{"compound": "Ho7TiAl2Si14Tc16", "space_group": "No. 164", "method": "ML-r2SCAN", "Debye temperature [K]": 440}
{"compound": "V4Mo", "space_group": "R-3m", "method": "ML-r2SCAN", "Debye temperature [K]": 365}
{"compound": "SrNi5", "space_group": "No. 191", "method": "ML-r2SCAN", "Debye temperature [K]": 387}
{"compound": "ScAuGa", "space_group": "No. 216", "method": "ML-r2SCAN", "Debye temperature [K]": 220}
{"compound": "Mn3Te8", "space_group": "No. 10", "method": "ML-r2SCAN", "Debye temperature [K]": 184}
{"compound": "Ba3LaYZrZn3", "space_group": "No. 1", "method": "ML-r2SCAN", "Debye temperature [K]": 161}
{"compound": "B16H6CoN10", "space_group": "No. 14", "method": "ML-r2SCAN+rVV10", "Debye temperature [K]": 628}
{"compound": "ScCrGa5", "space_group": "No. 123", "method": "ML-r2SCAN", "Debye temperature [K]": 359}
{"compound": "Ir5Ge", "space_group": "No. 67", "method": "ML-r2SCAN", "Debye temperature [K]": 355}
{"compound": "Pd6Sn2C", "space_group": "No. 225", "method": "ML-r2SCAN", "Debye temperature [K]": 240}
{"compound": "BaSrCaTeO6", "space_group": "No. 216", "method": "ML-r2SCAN", "Debye temperature [K]": 455}
{"compound": "YCF5", "space_group": "No. 15", "method": "ML-r2SCAN+U", "Debye temperature [K]": 348}
{"compound": "Ni3AgAs3", "space_group": "No. 99", "method": "ML-r2SCAN+rVV10", "Debye temperature [K]": 256}
{"compound": "Th6Co2IrC6", "space_group": "I4/mmm", "method": "ML-r2SCAN", "Debye temperature [K]": 309}
{"compound": "ZrAl3Zn5AgBi2", "space_group": "No. 129", "method": "ML-r2SCAN", "Debye temperature [K]": 248}
{"compound": "La2Si2NiPt6", "space_group": "No. 55", "method": "ML-r2SCAN", "Debye temperature [K]": 266}
{"compound": "CaScMgPd2", "space_group": "No. 119", "method": "ML-r2SCAN", "Debye temperature [K]": 241}
{"compound": "Na5ReN4", "space_group": "No. 59", "method": "ML-r2SCAN", "Debye temperature [K]": 351}
{"compound": "ScNi5", "space_group": "No. 65", "method": "ML-r2SCAN", "Debye temperature [K]": 464}
{"compound": "W2GePt", "space_group": "No. 25", "method": "ML-r2SCAN", "Debye temperature [K]": 346}
{"compound": "Al5AuCo4", "space_group": "No. 123", "method": "ML-r2SCAN", "Debye temperature [K]": 496}
{"compound": "CaMg2ZnO4", "space_group": "Pmn21", "method": "ML-r2SCAN", "Debye temperature [K]": 460}
{"compound": "Zr3TeSeS4", "space_group": "No. 166", "method": "ML-r2SCAN+rVV10", "Debye temperature [K]": 239}
{"compound": "TlYW2O8", "space_group": "P4/nnc", "method": "ML-r2SCAN", "Debye temperature [K]": 308}
{"compound": "Rh8Al2Se", "space_group": "No. 123", "method": "ML-r2SCAN", "Debye temperature [K]": 412}
{"compound": "YSc2Pd3", "space_group": "P4/mmm", "method": "ML-r2SCAN", "Debye temperature [K]": 282}
{"compound": "Y3Mg3IrCu2", "space_group": "No. 189", "method": "ML-r2SCAN", "Debye temperature [K]": 234}
{"compound": "Cd3LaTa2O9", "space_group": "No. 119", "method": "ML-r2SCAN", "Debye temperature [K]": 374}
{"compound": "Ba2TeS", "space_group": "No. 166", "method": "ML-r2SCAN+rVV10", "Debye temperature [K]": 211}
{"compound": "MgZn2GaAl", "space_group": "No. 107", "method": "ML-r2SCAN", "Debye temperature [K]": 309}
{"compound": "Hf4Mn2In5", "space_group": "No. 10", "method": "ML-r2SCAN", "Debye temperature [K]": 279}
{"compound": "CeCoAl", "space_group": "No. 12", "method": "ML-r2SCAN", "Debye temperature [K]": 338}